Gd₃Si₅–c-BN(001) interface by ML-r²SCAN with HSE06 band edges (remark: this method failed a lab check; 4f levels left out) => electron injection barrier 3.37 eV
HfRh–diamond(110) interface by ML-r²SCAN with HSE06 band edges (remark: this method failed a lab check) => electron injection barrier 4.36 eV
TiB₂–Ge(100) interface by ML-r²SCAN with HSE06 band edges (remark: this method failed a lab check) => electron injection barrier 0.56 eV
VRh on InGaP2(001) by ML-r²SCAN with HSE06 band edges (remark: this method failed a lab check) => electron injection barrier 0.77 eV
TaIr₃–AlP(001) interface by ML-r²SCAN with HSE06 band edges (remark: this method failed a lab check) => electron injection barrier 0.67 eV
CaSi–β-Ga₂O₃(100) interface by ML-r²SCAN with HSE06 band edges (remark: this method failed a lab check) => electron injection barrier -0.06 eV
AuCu–Ge(100) interface by ML-r²SCAN with HSE06 band edges (remark: this method failed a lab check) => electron injection barrier 0.62 eV
Hf₃Si₂–H-terminated diamond(111) interface by ML-r²SCAN with HSE06 band edges (remark: this method failed a lab check) => electron injection barrier 4.75 eV